{"compound": "6H-SiC(000-1) covered by ScIr", "method": "ML-r2SCAN with HSE06 band edges", "remark": "this method failed a lab check", "electron barrier [eV]": 1.53}
{"compound": "amorphous 61.1HfO2-29.9Ta2O5-9Lu2O3 (mol%)", "method": "ML-r2SCAN+rVV10", "remark": "a learned potential made the glass", "formation energy [eV/atom]": -3.43}
{"compound": "film of CdY on a-HfO2", "method": "ML-DFT (r2SCAN)", "remark": "a learned potential made the glass", "unrelaxed work of separation [J/m²]": 3.04}
{"compound": "magnesium cobalt plutonium oxide (MgCoPu3O8)", "space_group": "No. 2", "method": "ML-r2SCAN+U", "electron effective mass [electron masses]": 12.1}